Estimates for ideal, clean interfaces

Within ML-r²SCAN+rVV10, tetragonal TiGa3 (101) deposited on fcc Rh (111) is found to have a work of separation per unit area of 4.37 J m-2. Within ML-r²SCAN+rVV10, hexagonal Sm (0001) deposited on MAX-phase Zr2InN (10-10) is found to have a work of separation per unit area of 1.97 J m-2. Pmmn Cu3Sn(001) on Pm-3m TiRu(110) was studied in ML-r²SCAN+rVV10, where its work of separation per unit area equals 3.15 J m-2. rhombohedral La2GeI2 (0001) deposited on hexagonal K3Sb (0001) was studied in ML-r²SCAN+rVV10, where its work of separation per unit area equals 0.31 J m-2. Within ML-r²SCAN+rVV10, Cu (111) deposited on layered boron nitride-structured BN (0001) (remark: this method failed its lab check) is found to have an interface separation energy of 0.42 J m-2. orthorhombic Fe3Al2Si4 (010) deposited on orthorhombic TiSi (001) was studied in ML-r²SCAN+rVV10, where its work of separation per unit area equals 2.56 J m-2. CsCl-type HoHg (100) deposited on trigonal SiTe2 (0001) was studied in ML-r²SCAN+rVV10, where its work of separation per unit area equals 2.64 J m-2. Within ML-r²SCAN+rVV10, Fm-3m Rh(111) on Fd-3m Si(100) (remark: this method failed a lab check: work of separation) is found to have a work of separation per unit area of 3.99 J m-2. Within ML-r²SCAN+rVV10, I4/mcm Ta2Ni(110) on I4/mcm Ta2Si(101) is found to have a work of separation per unit area of 4.76 J m-2. Within ML-r²SCAN+rVV10, cubic Rb2PtCl6 (111) deposited on hexagonal Al5C3N (0001) is found to have a work of separation per unit area of 0.59 J m-2. Within ML-r²SCAN+rVV10, tetragonal Sn (110) deposited on trigonal SiTe2 (10-10) is found to have a work of separation per unit area of 0.64 J m-2. Within ML-r²SCAN+rVV10, orthorhombic Pd2B (110) deposited on C15 ScNi2 (110) is found to have a work of separation per unit area of 3.78 J m-2. AlB2-type YbSi2 (11-21) deposited on rhombohedral Ni3C (10-14) was studied in ML-r²SCAN+rVV10, where its work of separation per unit area equals 4.08 J m-2. cubic SrPd2 (100) deposited on rhombohedral Ca2PI (10-14) was studied in ML-r²SCAN+rVV10 (remark: this method failed a lab check: work of separation), where its work of separation per unit area equals 1.15 J m-2. Within ML-r²SCAN+rVV10, I41md TaP(103) on P41212 TeO2(110) (remark: this method failed a lab check: work of separation) is found to have a work of separation per unit area of 1.05 J m-2. Within ML-r²SCAN+rVV10, orthorhombic V3B4 (112) deposited on hexagonal Pd2Si (10-10) is found to have a work of separation per unit area of 3.32 J m-2.